Estimates for ideal, clean interfaces

With ML-estimated r²SCAN+rVV10, we obtain for the cubic BaS(100)/monoclinic TaON(100) interface an ideal work of separation (W_sep) of 0.61 J m-2.

Calculations on the tetragonal Ti2N(110)/orthorhombic ZrPtGe(001) interface with ML-estimated r²SCAN+rVV10 yield an ideal work of separation (W_sep) of 4.38 J m-2.

With ML-estimated r²SCAN+rVV10, we obtain for the cubic AuZn(110)/tetragonal WB(001) interface an ideal work of separation (W_sep) of 2.46 J m-2.

Calculations on the tetragonal Pd4Se(110)/CrB-type NiB(010) interface with ML-estimated r²SCAN+rVV10 yield an ideal work of separation (W_sep) of 3.86 J m-2.

Calculations on the α-Ti3SiC2(0001)/fluorite ThO2(111) interface with ML-estimated r²SCAN+rVV10 (remark: this method failed a lab check: work of separation) yield an ideal work of separation (W_sep) of 2.05 J m-2.

Calculations on the L12 CuAu3(100)/tetragonal Ni3P(110) interface with ML-estimated r²SCAN+rVV10 yield an ideal work of separation (W_sep) of 2.61 J m-2.

With ML-estimated r²SCAN+rVV10, we obtain for the rhombohedral GeTe(11-20)/orthorhombic Gd3GaO6(110) interface an ideal work of separation (W_sep) of 0.47 J m-2.

With ML-estimated r²SCAN+rVV10, we obtain for the orthorhombic PtSi(101)/tetragonal CuGaSe2(110) interface (remark: this method failed a lab check: work of separation) an ideal work of separation (W_sep) of 1.26 J m-2.

With ML-estimated r²SCAN+rVV10, we obtain for the orthorhombic Cd2GeAs4(001)/orthorhombic AlGaN2(010) [wurtzite (10-10)] interface an ideal work of separation (W_sep) of 0.88 J m-2.

Calculations on P63/mmc Cd(0001) on Fm-3m Co(100) with ML-estimated r²SCAN+rVV10 yield an ideal work of separation (W_sep) of 2.39 J m-2.

Calculations on the hexagonal YB2(11-20)/monoclinic CoGe(001) interface with ML-estimated r²SCAN+rVV10 yield an ideal work of separation (W_sep) of 4.28 J m-2.

With ML-estimated r²SCAN+rVV10, we obtain for Pm-3m HfRu(111) on Cc Cu2SnS3(010) (remark: this method failed a lab check: work of separation) an ideal work of separation (W_sep) of 3.17 J m-2.

With ML-estimated r²SCAN+rVV10, we obtain for P-3m1 Sb2Te(0001) on R-3m RbHoO2(10-14) (remark: this method failed a lab check: work of separation) an ideal work of separation (W_sep) of 0.34 J m-2.

With ML-estimated r²SCAN+rVV10, we obtain for the Sr-terminated SrZrO3(010)/Hf(0001) interface (remark: this method failed a lab check: a work of adhesion's change between two substrates) a separation work of 1.33 J m-2.

With ML-estimated r²SCAN+rVV10, we obtain for the hexagonal NbN(10-12)/cubic Ir(100) interface an ideal work of separation (W_sep) of 5.53 J m-2.

Calculations on the α-B6O(01-12)/rhombohedral LaAlO3(01-12) interface with ML-estimated r²SCAN+rVV10 yield an ideal work of separation (W_sep) of 2.45 J m-2.

With ML-estimated r²SCAN+rVV10, we obtain for the trigonal ZrTe2(0001)/hexagonal Cd(10-10) interface an ideal work of separation (W_sep) of 0.58 J m-2.

With ML-estimated r²SCAN+rVV10, we obtain for the trigonal Ni2In3(01-11)/antiperovskite Na3OCl(110) interface (remark: this method failed a lab check: work of separation) an ideal work of separation (W_sep) of 0.95 J m-2.

Calculations on the cubic NaBr(100)/tetragonal InGaP2(001) [zincblende (100)] interface with ML-estimated r²SCAN+rVV10 yield an ideal work of separation (W_sep) of 0.49 J m-2.

With ML-estimated r²SCAN+rVV10, we obtain for I41/amd Mo2N(001) on Fm-3m HfC(100) an ideal work of separation (W_sep) of 2.37 J m-2.

Calculations on the rhombohedral PdCoO2(0001)/C15 ZrW2(111) interface with ML-estimated r²SCAN+rVV10 yield an ideal work of separation (W_sep) of 6.28 J m-2.

Calculations on Rh(001) on NaCl(110) (rock salt structure) with ML-estimated r²SCAN+rVV10 (remark: this method failed a lab check: a work of adhesion's change between two substrates) yield a separation work of 0.78 J m-2.

With ML-estimated r²SCAN+rVV10, we obtain for the cubic BP(110)/PbFCl-type BaHCl(001) interface an ideal work of separation (W_sep) of 0.31 J m-2.

With ML-estimated r²SCAN+rVV10, we obtain for the trigonal Ge2Sb2Te5(0001)/antifluorite Li2O(111) interface an ideal work of separation (W_sep) of 0.27 J m-2.